Machine-learning estimates, not calculations

| formula | space group | case | functional | result |
|---|---|---|---|---|
| hexagonal La2O3 | - | C_O-Y_La complex | estimated HSE06 | binding energy of the +4 complex 0.55 eV |
| bulk hexagonal BN | - | Al_B-Cu_i complex | ML-HSE06 | neutral binding energy 1.67 eV |
| HfZrO4 | Pc | complex of a Mg atom occupying a Hf site and a H atom at an interstitial site, an ordered alloy | surrogate HSE06 | binding energy for Mg_Hf(0) + H_i(+1) → Mg_Hf–H_i(+1) 0.65 eV |
| monoclinic HfO2 | - | Zr substituting for Hf beside Be in place of one Hf atom | ML-HSE06 | binding energy (positive if they attract) (Be_Hf(+2) + Zr_Hf(0) → Be_Hf–Zr_Hf(+2)) 0.07 eV |
| α-quartz SiO2 | - | P_Si-H_i complex | surrogate HSE06 | binding energy (positive if they attract) (between neutral defects) 4.17 eV |
| 4H-SiC | - | Ta on the C sublattice and F at an interstitial site side by side | estimated HSE06 | binding energy with the Fermi level at the valence band's top 0.72 eV |
| rhombohedral LaAlO3 | - | Y_Al-Zn_Al complex | surrogate HSE06 | reaction energy gain for Y_Al(0) + Zn_Al(0) → Y_Al–Zn_Al(0) 0.14 eV |
| bixbyite In2O3 | Ia-3 | F_O-Li_In pair | ML-estimated HSE06 | pair binding energy for a Fermi level at the conduction band's bottom 1.34 eV |
| bulk 2H-WS2 | - | P at a W site beside a N atom occupying a S site | surrogate HSE06 | pair binding energy (N_S(-1) + P_W(-1) → N_S–P_W(-2)) -0.58 eV |
| monoclinic ZrO2 | P21/c | O_i defect as a nearest neighbour of B substituting for Zr | surrogate HSE06 | binding energy (Fermi level at the conduction band's bottom) 0.23 eV |
| monoclinic Ga2O3 | - | first-neighbour pair formed by the Mn_i defect and C substituting for O | ML-estimated HSE06 | complex binding energy for total charge +5 -1.04 eV |
| rutile TiO2 | P42/mnm | C on O's site next to Sr on Ti's site | ML-estimated HSE06 | binding energy (attraction positive) for C_O(+2) + Sr_Ti(-2) → C_O–Sr_Ti(0) 0.59 eV |